At the ML-r2SCAN level, Ce3Fe6Si8 (R-3m) shows an interband ε2 (5 eV) of 11.3.
At the ML-r2SCAN level, BaSrZn4 (Imm2) shows an interband ε2 (5 eV) of 3.65.
According to ML-r2SCAN, BaLaY4In2Ni4 (C2/m) has an interband ε2 (5 eV) of 5.42.
According to ML-r2SCAN, LaSn3Zn2 (P6/mmm) has an interband ε2 (5 eV) of 5.38.
According to ML-r2SCAN, Ni3Cu (Pmmm) has an interband ε2 (5 eV) of 4.99.
According to ML-r²SCAN+rVV10, LiSm2GaO (P4/mmm) has an interband ε2 (5 eV) of 6.03.
At the ML-r2SCAN level, Y3GaPtMgIn3 (P-6) shows an interband ε2 (5 eV) of 7.15.
According to ML-r2SCAN, Hf8O2N (C2/m) has an interband ε2 (5 eV) of 6.98.
At the ML-r2SCAN level, IrCo6 (Fmmm) shows an interband ε2 (5 eV) of 5.66.
According to ML-r2SCAN, Sn3PdPt2 (I-42m) has an interband ε2 (5 eV) of 7.81.
According to ML-r2SCAN, YCoGa5 (P4/mmm) has an interband ε2 (5 eV) of 8.8.
According to ML-r2SCAN, SrRhNi2Ga4 (R-3m) has an interband ε2 (5 eV) of 7.65.
At the ML-r2SCAN level, La12Ga9PO2 (P-3m1) shows an interband ε2 (5 eV) of 7.33.
At the ML-r2SCAN level, Ca7Al3Co21Au14 (Pnma) shows an interband ε2 (5 eV) of 5.59.
At the ML-r2SCAN level, Cu6Ir5Sn (Immm) shows an interband ε2 (5 eV) of 6.36.
At the ML-r2SCAN level, Te4SnBi (C2/m) shows an interband ε2 (5 eV) of 3.63.
According to ML-r2SCAN, La15Sc3Ti3Cu4Au (I4mm) has an interband ε2 (5 eV) of 4.84.
At the ML-r2SCAN level, In5Ga10Ni3Rh2 (Fm-3m) shows an interband ε2 (5 eV) of 7.59.
At the ML-r2SCAN level, Mg4Pt15In (P4/mmm) shows an interband ε2 (5 eV) of 5.46.
At the ML-r2SCAN level, SrIr6Sb4 (P-6m2) shows an interband ε2 (5 eV) of 9.8.
At the ML-r2SCAN level, Mg2CoTi (I4/mmm) shows an interband ε2 (5 eV) of 5.33.
According to ML-r2SCAN, LaNiZn (C2/m) has an interband ε2 (5 eV) of 6.31.
According to ML-r2SCAN, Ni2InGa3 (Pmc21) has an interband ε2 (5 eV) of 9.1.
According to ML-r2SCAN, Nb56In4Ir3Ru (Pmmm) has an interband ε2 (5 eV) of 14.5.